Compound & Symmetry & Method & Electron mass (along c) [m_e] \\
\hline
C$_4$H$_2$O$_4$Ra & P6$_3$/m, no. 176 & ML-r²SCAN+rVV10 & 2.53 \\
LiUO$_5$B & P2$_1$/c, no. 14 & ML-r2SCAN & 12.4 \\
LiNaTe & Pnma & ML-r²SCAN+rVV10 & 0.247 \\
CuCrO4 & Pnma & ML-r²SCAN+U & 9.0 \\
PbBeO$_3$ & P6$_3$/mmc, no. 194 & ML-r²SCAN+U & 0.31 \\
K$_3$LaY$_2$O$_6$ & Pnnm, no. 58 & ML-r2SCAN & 0.71 \\
Na$_2$KBO$_3$ & Pmmn, no. 59 & ML-r2SCAN & 0.50 \\
MgKP$_3$F$_{16}$ & C2/m, no. 12 & ML-r2SCAN & 0.72 \\
CaTlLiCl$_6$ & P-31c, no. 163 & ML-r²SCAN+rVV10 & 1.20 \\
SnCo$_4$F$_{10}$ & P1, no. 1 & ML-r2SCAN & 12.7 \\
PbSF6 & P4/mbm & ML-r²SCAN+U & 1.37 \\
C$_{10}$H$_{12}$Ag$_2$N$_2$O$_6$S$_8$ & P2$_1$/c, no. 14 & ML-r²SCAN+rVV10 & 3.1 \\